ordered AlSb$_{0.8}$P$_{0.2}$ [Cc, no. 9] by ML-r2SCAN => effective mass of holes 0.46 m₀
ZnGa$_2$SiAs$_4$ [P$\bar{4}$2m, no. 111] by ML-r²SCAN+rVV10 => effective mass of holes 0.34 m₀
KBaFe$_4$Ni$_4$Br$_8$Cl$_{12}$ [P$\bar{1}$, no. 2] by ML-r²SCAN+U+rVV10 => effective mass of holes 12.6 m₀
Fr2TlGaF6 [Fm-3m] by ML-r2SCAN => effective mass of holes 1.44 m₀
SrCa3V2Ir2O12 [Cm] by ML-r2SCAN => effective mass of holes 2.37 m₀
BaSbTe$_2$I [Cmcm, no. 63] by ML-r²SCAN+rVV10 => effective mass of holes 0.65 m₀
CuAl$_3$S$_2$Se$_2$ [P$\bar{4}$m2, no. 115] by ML-HSE06 with spin-orbit coupling where it matters, averaged at 300 K, over all directions => average hole effective mass (HSE06) 1.15 m₀
ordered K$_{0.5}$Rb$_{0.5}$LiHfF$_6$ [Ama2, no. 40] by ML-r2SCAN => effective mass of holes 23.2 m₀
Sr(BF$_4$)I [R$\bar{3}$m, no. 166] by ML-r2SCAN => effective mass of holes 1.49 m₀
InSeF [P21/c] by ML-r²SCAN+rVV10 => effective mass of holes 1.19 m₀
TiIn2Te2Ru2S7 [P-1] by ML-r²SCAN+rVV10 => effective mass of holes 1.08 m₀
TeI2 [P21/c] by ML-r²SCAN+rVV10 => effective mass of holes 1.15 m₀
C$_{11}$H$_{10}$O$_2$ [P2$_1$, no. 4] by ML-r²SCAN+rVV10 => effective mass of holes 7.7 m₀
Mg$_2$V$_4$NiO$_{12}$ [Cm, no. 8] by ML-r²SCAN+U => effective mass of holes 9.3 m₀
BeInPS [R3m] by ML-r2SCAN => effective mass of holes 0.47 m₀
GeC (germanium carbide) [P6cc, no. 184] by an ML model of a calculation of effective masses (r²SCAN on HSE06's structure, without spin-orbit coupling) => avg. m$_h$* 0.85 m₀
C$_{14}$H$_{17}$N$_3$O$_5$ [P$\bar{1}$, no. 2] by ML-r²SCAN+rVV10 => effective mass of holes 10.1 m₀
Cd$_{23}$H$_{27}$BrO$_4$ [P1, no. 1] by ML-r²SCAN+rVV10 => effective mass of holes 1.51 m₀
Bi$_4$ZnSi$_3$O$_{13}$ [P6$_3$, no. 173] by ML-r2SCAN => effective mass of holes 3.5 m₀
Mg2ZrPbN4 [Pmn21] by ML-r2SCAN => effective mass of holes 1.82 m₀
RbH5P2O6 [C2/c] by ML-r2SCAN => effective mass of holes 10.1 m₀
CdAs$_3$O$_8$ [I222, no. 23] by ML-r²SCAN+rVV10 => effective mass of holes 3.5 m₀
Cs$_2$RbAuO$_2$ [P4$_2$/mnm, no. 136] by ML-r²SCAN+rVV10 => effective mass of holes 3.8 m₀
Li$_2$Al$_2$Ge$_3$O$_{10}$·2H$_2$O [Fdd2, no. 43] by ML-r2SCAN => effective mass of holes 10.3 m₀
LaAs$_3$O$_9$ [C222$_1$, no. 20] by ML-r2SCAN => effective mass of holes 4.0 m₀
SrCa$_5$S$_6$ [C2/m, no. 12] by ML-r2SCAN => effective mass of holes 0.87 m₀
NaK(NO3)2 [C2/c] by ML-r2SCAN => effective mass of holes 12.5 m₀
SrV$_2$O$_6$ (strontium metavanadate) [C222, no. 21] by ML-r2SCAN => effective mass of holes 4.1 m₀
SrHf$_4$N$_6$ [P$\bar{1}$, no. 2] by ML-r2SCAN => effective mass of holes 1.24 m₀
Zn$_2$GaNbN$_4$ [Pmn2$_1$, no. 31] by ML-r2SCAN => effective mass of holes 1.41 m₀
Cs8KRb3I4Br8 [Pm] by ML-r²SCAN+rVV10 => effective mass of holes 5.1 m₀
BaSn$_2$F$_{12}$ [R$\bar{3}$m, no. 166] by ML-r²SCAN+rVV10 => effective mass of holes 11.5 m₀